Estimates from a network trained on simulations for known or invented materials (not simulated directly).

We ran ML-r2SCAN on Cu8Hf3In12Mg3Pd4 [Cm] and found that its G is 45.7 GPa.

When Au24CaSc3W8 [P4/nmm] is calculated with ML-r2SCAN, the ΔE_f is -0.22 eV per atom.